Rough figures, taken from calculations and perturbed at random

At the approximate HSE06 level, In migration by the interstitial mechanism in MoS2 (P63/mmc) (bulk 2H, charge +1) (remark: r2SCAN's barrier changed by -0.25 eV from the smaller supercell to the larger, so it may not be converged in the cell's size) shows a barrier to migration along the (0 0 1) plane of 1.45 eV.
At the approximate r²SCAN level, Mo hopping between interstitial positions in rutile germanium(IV) oxide (charge state +5, unpaired electrons: 1) (remark: r2SCAN's barrier changed by +0.49 eV from the smaller supercell to the larger, so it may not be converged in the cell's size) shows a [0 1 0] migration barrier of 2.44 eV.
At the approximate HSE06 level, As hopping between interstitial positions in bixbyite yttrium sesquioxide (charge state -1) shows a 3D migration barrier of 1.19 eV.
At the approximate HSE06 level, Co migration by the interstitial mechanism in Y3Al5O12 (Ia-3d) (garnet, charge 0, unpaired electrons: 1) shows a 3D migration barrier of 0.6 eV.
According to approximate r²SCAN, Sb migration by the interstitial mechanism in BN (F-43m) (zinc-blende, charge +3) (remark: r2SCAN's barrier changed by -0.38 eV from the smaller supercell to the larger, so it may not be converged in the cell's size) has a 3D migration barrier of 6.36 eV.
At the approximate HSE06 level, Ge hopping between interstitial positions in 4H-carborundum (charge state +2) shows a barrier to migration along the (0 0 1) plane of 2.25 eV.
At the approximate r²SCAN level, Ga hopping between interstitial positions in diamond-cubic germanium (charge state +1) shows a 3D migration barrier of 1.55 eV.
At the approximate HSE06 level, diffusion of the In_{Zn}-V_{Zn} complex in zinc-blende ZnTe (charge state -1) shows a 3D migration barrier of 1.48 eV.
According to approximate r²SCAN, He hopping between interstitial positions in corundum aluminum(III) oxide (charge state 0) has a 3D migration barrier of 2.3 eV.
At the approximate r²SCAN level, Pt migration by the interstitial mechanism in HfZrO4 (Pc) (ordered ferroelectric, charge 0) shows a [1 0 0] migration barrier of 1 eV.
According to approximate r²SCAN, He hopping between interstitial positions in fcc copper has a 3D migration barrier of 0.65 eV.
At the approximate HSE06 level, Pt hopping between interstitial positions in bulk 2H-tungsten(IV) selenide (charge state 0) shows a barrier to migration along the (0 0 1) plane of 1.09 eV.
According to approximate r²SCAN, diffusion of the P_{N}-V_{N} complex in WC-type tantalum(III) nitride has a barrier to migration along the (0 0 1) plane of 5.09 eV.
At the approximate r²SCAN level, diffusion of the Sn_{Ti}-V_{Ti} complex in hcp titanium shows a barrier to migration along the (0 0 1) plane of 1.02 eV.
At the approximate r²SCAN level, Au migration by the vacancy mechanism in TaC (Fm-3m) (rock-salt, on Ta's site, paired with a vacancy of Ta) shows a 3D migration barrier of 4.42 eV.
At the approximate HSE06 level, Br hopping between interstitial positions in anatase titanium(IV) oxide (charge state -1) shows a barrier to migration along the (0 0 1) plane of 1.25 eV.